Task: estimate the ML-DFT (r2SCAN) result for the (11-20) surface of Li2TiZn6 [P6/mmm].
Answer: work function 4.2 eV

Task: estimate the ML-r2SCAN+rVV10 with HSE06 band edges result for the I4̄2d SiO₂(100)/Pm3̄m TlCl(110) interface.
Answer: valence offset (film less substrate) -2.9 eV

Task: estimate the ML-hybrid DFT (HSE06) result for As4 Ca1 Hg1 S6 Te2 [Cc, no. 9].
Answer: electronic permittivity 8

Task: estimate the ML-r2SCAN+rVV10 with HSE06 band edges result for Cd(0001)/BN(110) (zinc blende structure).
Answer: electron barrier 1.8 eV

Q: What does ML-DFT (r2SCAN) give for a (110)-oriented gadolinium pyrogermanate surface [Fd3̄m, no. 227]?
A: The ionization potential is 5.3 eV.

Task: estimate the ML-hybrid DFT (HSE06) result for LuCuZnSe₃ (lutetium copper zinc selenide) [R3m, no. 160].
Answer: estimated band gap 2.1 eV

Q: What does ML-r2SCAN+rVV10 give for C₁₉H₁₄NOPMo [P1̄, no. 2]?
A: The hole mass is 17 m_e.

Task: estimate the ML-DFT (r2SCAN) result for Nb2Mo3 [I4/mmm].
Answer: bulk modulus 236 GPa

Q: What does ML-DFT (r2SCAN) give for Fe1 Ge1 O6 Se1 [P312, no. 149]?
A: The hole mass is 16 m_e.

Q: What does ML-DFT (r2SCAN) give for amorphous Ti₆₆Ta₂₂Zr₁₂ (at.%) (remark: a learned potential made the glass)?
A: The formation energy is 0.1 eV/atom.

Task: estimate the ML-DFT (r2SCAN) result for amorphous Si₀.₆₅Al₀.₃₅O₁.₃₅N₀.₃₂ (remark: a learned potential made the glass).
Answer: static dielectric constant 6.0

Q: What does ML-r2SCAN+rVV10 give for amorphous Ta₂O₅–TiO₂–GeO₂ (66.7 mol% Ta₂O₅, 20 mol% TiO₂, 13.3 mol% GeO₂) (remark: a learned potential made the glass)?
A: The density is 6.9 g/cm³.